Predictions of a model fitted to DFT (not calculations).

formula & symmetry & case & method & remark & E(0/+) - E$_{VBM}$ [eV] \\
\hline
YAgTe$_2$ & No. 113 & La$_{\mathrm{Y}}$ center & ML-hybrid DFT (HSE06) & further charges may be stable & 0.01 \\